# Values estimated by a neural network for known or invented materials

When the SrAs(10-10)/rhombohedral LaAlO3(01-12) interface is calculated with ML-r2SCAN+rVV10 (remark: this method failed a lab check), the interface separation energy is 1.60 J/m^2.
When P4/nmm Ba2OTe(001) on R3c LiNbO3(11-20) is calculated with ML-r2SCAN+rVV10 (remark: this method failed a lab check), the interface separation energy is 0.60 J/m^2.
When the LaOBr(001)/Sr2Nb2O7(010) interface is calculated with ML-r2SCAN+rVV10 (remark: this method failed a lab check), the interface separation energy is 0.40 J/m^2.
When the perovskite CaSnO3(001)/BAs(110) interface is calculated with ML-r2SCAN+rVV10 (remark: this method failed a lab check), the interface separation energy is 2.45 J/m^2.
We ran ML-r2SCAN+rVV10 on the KTaO3(110)/HgCdTe2(112) [zincblende (110)] interface, coincidence cell 2 (remark: this method failed a lab check) and found that its interface separation energy is 0.44 J/m^2.
When the Be(0001)/SrMg2As2(0001) interface is calculated with ML-r2SCAN+rVV10 (remark: this method failed a lab check), the interface separation energy is 0.98 J/m^2.
When the CoSi(100)/trigonal Si3N4(10-10) interface is calculated with ML-r2SCAN+rVV10 (remark: this method failed a lab check), the interface separation energy is 2.33 J/m^2.
When the Nb3Se4(11-20)/LaNi2(110) interface is calculated with ML-r2SCAN+rVV10 (remark: this method failed a lab check), the interface separation energy is 1.88 J/m^2.
We ran ML-r2SCAN+rVV10 on the Ti5Te4(100)/ScNiSb(110) interface (remark: this method failed a lab check) and found that its interface separation energy is 0.96 J/m^2.
When R-3m Cs2O(0001) on P-31m SrSb2O6(10-12) is calculated with ML-r2SCAN+rVV10 (remark: this method failed a lab check), the interface separation energy is 0.61 J/m^2.
When the HfW2(111)/NiWO4(120) interface is calculated with ML-r2SCAN+rVV10 (remark: this method failed a lab check), the interface separation energy is 3.38 J/m^2.
When the LuPO4(100)/BP(111)B interface, coincidence cell 2 is calculated with ML-r2SCAN+rVV10 (remark: this method failed a lab check), the interface separation energy is 0.77 J/m^2.
We ran ML-r2SCAN+rVV10 on the Na(100)/Hf5Ge3(0001) interface (remark: this method failed a lab check) and found that its interface separation energy is 1.25 J/m^2.
When the YB6(111)/Ta2B(211) interface, coincidence cell 3 is calculated with ML-r2SCAN+rVV10 (remark: this method failed a lab check), the interface separation energy is 3.63 J/m^2.
When the Na(110)/TiPtGe(100) interface is calculated with ML-r2SCAN+rVV10 (remark: this method failed a lab check), the interface separation energy is 1.41 J/m^2.
When Pm-3n V3Sb(100) on Fm-3m Rh(110) is calculated with ML-r2SCAN+rVV10 (remark: this method failed a lab check), the interface separation energy is 5.38 J/m^2.
We ran ML-r2SCAN+rVV10 on P63/mmc InSe(0001) on Pnma GdScO3(001) (remark: this method failed a lab check) and found that its interface separation energy is 0.35 J/m^2.
We ran ML-r2SCAN+rVV10 on the SrS(100)/TiN(100) interface (remark: this method failed a lab check) and found that its interface separation energy is 0.62 J/m^2.
When the PtP2(100)/CuCl(110) interface is calculated with ML-r2SCAN+rVV10 (remark: this method failed a lab check), the interface separation energy is 1.02 J/m^2.
When the Ti(0001)/Li2Te(111) interface is calculated with ML-r2SCAN+rVV10 (remark: this method failed a lab check), the interface separation energy is 0.98 J/m^2.
When the FeNi3(111)/Pb2ZrTiO6(110) [perovskite (100)] interface is calculated with ML-r2SCAN+rVV10 (remark: this method failed a lab check), the interface separation energy is 1.69 J/m^2.
When the ScAl3(100)/KF(100) interface is calculated with ML-r2SCAN+rVV10 (remark: this method failed a lab check), the interface separation energy is 0.50 J/m^2.
We ran ML-r2SCAN+rVV10 on the Co2Si(100)/Pt6Si5(001) interface (remark: this method failed a lab check) and found that its interface separation energy is 4.73 J/m^2.
We ran ML-r2SCAN+rVV10 on Pnma NiGe(001) on R-3m RbLaO2(10-14) (remark: this method failed a lab check) and found that its interface separation energy is 1.07 J/m^2.
We ran ML-r2SCAN+rVV10 on the PdS(100)/DyCl3(001) interface (remark: this method failed a lab check) and found that its interface separation energy is 0.27 J/m^2.
When the ZnPdF6(0001)/GaAs(111)B interface, coincidence cell 2 is calculated with ML-r2SCAN+rVV10 (remark: this method failed a lab check), the interface separation energy is 2.24 J/m^2.
We ran ML-r2SCAN+rVV10 on the WC(10-10)/ScAuSn(110) interface (remark: this method failed a lab check) and found that its interface separation energy is 2.99 J/m^2.
When the LaOF(100)/K2Pt(111) interface is calculated with ML-r2SCAN+rVV10 (remark: this method failed a lab check), the interface separation energy is 0.70 J/m^2.
We ran ML-r2SCAN+rVV10 on I4/mcm Pt3Ge(112) on P-3m1 Ge2Sb2Te5(0001) (remark: this method failed a lab check) and found that its interface separation energy is 1.30 J/m^2.
When the Cs(110)/PbZrO3(001) interface is calculated with ML-r2SCAN+rVV10 (remark: this method failed a lab check), the interface separation energy is 0.69 J/m^2.
We ran ML-r2SCAN+rVV10 on the B6As(10-11)/MgSe(100) interface (remark: this method failed a lab check) and found that its interface separation energy is 1.03 J/m^2.
We ran ML-r2SCAN+rVV10 on the IrO2(100)/CaF2(111) interface (remark: this method failed a lab check) and found that its interface separation energy is 1.22 J/m^2.